Estimates, from a fitted model

ML-estimated band gap [electron volts]
SiSbPd = 0.69
SrGeSe3 = 2.0
LiCrSe2 (No. 166) = 1.0
NaTi2Ni3O6 = 1.3
Si0.0247N0.0013Ge0.966Sn0.008 = 0.68
Mg0.29Mn0.71ZrN2 = 1.7
Mo0.03W0.97S2 (P63/mmc) = 2.0
Sr2CoSe3 (No. 62) = 1.3